Estimates for ideal, clean interfaces

P6/mmm NdGa2(10-12) on P4/nmm SnO(001) was studied in ML-predicted r2SCAN+rVV10 (remark: this method failed a lab check: work of separation), where its work of separation equals 0.95 J/m². BaMg2Sb2(10-11) on a Ca4Bi2O(001) substrate was studied in ML-predicted r2SCAN+rVV10, where its work of separation equals 0.77 J/m². Within ML-predicted r2SCAN+rVV10, antimony telluride (0001) on a hafnium diselenide (0001) substrate is found to have a work of separation of 0.24 J/m². Within ML-predicted r2SCAN+rVV10, LiPd(0001) on an yttrium hexaboride (111) substrate is found to have a work of separation of 2.23 J/m².